Rough figures, taken from calculations and perturbed at random

According to approximate hybrid DFT (HSE06), the complex formed by niobium on the hafnium site and a vacancy on the hafnium sublattice in monoclinic HfO2 (P21/c) (remark: the host may rearrange around Nb_Hf–v_Hf(+1); Nb_Hf–v_Hf can rearrange into a lower defect) has a (+/3-) thermodynamic transition level above the valence band edge of 1.54 eV. According to approximate hybrid DFT (HSE06), the complex formed by magnesium on the silicon site and vanadium on the silicon site in 4H-SiC has a (-/2-) thermodynamic transition level above the valence band edge of 1.96 eV.